{"compound": "Be(0001) on B-ended Ta2B(001) (CuAl2 structure)", "method": "ML-r2SCAN+rVV10", "remark": "this method failed a lab check", "θc [degrees]": 14}
{"compound": "niobium(110) on dimolybdenum boride (101) (CuAl2 structure)", "method": "ML-r2SCAN+rVV10", "remark": "this method failed a lab check", "θc [degrees]": 14}
{"compound": "silver(111) on sodium fluoride (001) (rock salt structure)", "method": "ML-r2SCAN+rVV10", "remark": "this method failed a lab check", "θc [degrees]": 135}
{"compound": "platinum(001) on molybdenum dioxide (100) (tugarinovite structure)", "method": "ML-r2SCAN+rVV10", "remark": "this method failed a lab check", "θc [degrees]": 104}
{"compound": "iridium(111) on lanthanum aluminate (10−10) (rhombohedral perovskite structure)", "method": "ML-r2SCAN+rVV10", "remark": "this method failed a lab check", "θc [degrees]": 128}
{"compound": "titanium nitride (001) on K-terminated potassium magnesium fluoride (001) (cubic perovskite structure)", "method": "ML-r2SCAN+rVV10", "remark": "this method failed a lab check", "θc [degrees]": 144}
{"compound": "Ti(0001) on Pt2Si(112) (ThH2 structure)", "method": "ML-r2SCAN+rVV10", "remark": "this method failed a lab check", "θc [degrees]": 22}
{"compound": "cobalt(0001) on N-terminated ditantalum nitride (−12−11) (ε-Fe2N structure)", "method": "ML-r2SCAN+rVV10", "remark": "this method failed a lab check", "θc [degrees]": 64}
{"compound": "ruthenium(0001) on tin dioxide (101) (rutile structure)", "method": "ML-r2SCAN+rVV10", "remark": "this method failed a lab check", "θc [degrees]": 103}
{"compound": "bismuth(0001) on B-terminated dimolybdenum boride (001) (CuAl2 structure)", "method": "ML-r2SCAN+rVV10", "remark": "this method failed a lab check", "θc [degrees]": 0}
{"compound": "cerium(001) on magnesium oxide (110) (rock salt structure)", "method": "ML-r2SCAN+rVV10", "remark": "this method failed a lab check", "θc [degrees]": 63}
{"compound": "barium(110) on Sn-terminated strontium stannate (010) (orthorhombic perovskite structure)", "method": "ML-r2SCAN+rVV10", "remark": "this method failed a lab check", "θc [degrees]": 0}
{"compound": "titanium nitride (001) on Al₂SiO₅(001) (andalusite structure)", "method": "ML-r2SCAN+rVV10", "remark": "this method failed a lab check", "θc [degrees]": 111}
{"compound": "In(101) on SnO2(100) (rutile structure)", "method": "ML-r2SCAN+rVV10", "remark": "this method failed a lab check", "θc [degrees]": 22}
{"compound": "Pt₃Sn(111) on molybdenum dioxide (−101) (tugarinovite structure)", "method": "ML-r2SCAN+rVV10", "remark": "this method failed a lab check", "θc [degrees]": 119}
{"compound": "AgMg(110) on germanium dioxide (110) (rutile structure)", "method": "ML-r2SCAN+rVV10", "remark": "this method failed a lab check", "θc [degrees]": 47}
{"compound": "NiAl(110) on MoB(112) (α-MoB structure)", "method": "ML-r2SCAN+rVV10", "remark": "this method failed a lab check", "θc [degrees]": 37}
{"compound": "Mo(110) on W2B(101) (CuAl2 structure)", "method": "ML-r2SCAN+rVV10", "remark": "this method failed a lab check", "θc [degrees]": 54}
{"compound": "potassium(110) on B-terminated scandium diboride (0001) (aluminium diboride structure)", "method": "ML-r2SCAN+rVV10", "remark": "this method failed a lab check", "θc [degrees]": 2}
{"compound": "iron(110) on palladium silicide (0001) (Fe2P structure)", "method": "ML-r2SCAN+rVV10", "remark": "this method failed a lab check", "θc [degrees]": 77}
{"compound": "rhodium(001) on Sr-terminated strontium hafnate (010) (orthorhombic perovskite structure)", "method": "ML-r2SCAN+rVV10", "remark": "this method failed a lab check", "θc [degrees]": 124}
{"compound": "aluminum(001) on potassium tantalate (110) (cubic perovskite structure)", "method": "ML-r2SCAN+rVV10", "remark": "this method failed a lab check", "θc [degrees]": 96}
{"compound": "Na(110) on ZnF2(110) (rutile structure)", "method": "ML-r2SCAN+rVV10", "remark": "this method failed a lab check", "θc [degrees]": 7}
{"compound": "hafnium(0001) on magnesium oxide (110) (rock salt structure)", "method": "ML-r2SCAN+rVV10", "remark": "this method failed a lab check", "θc [degrees]": 81}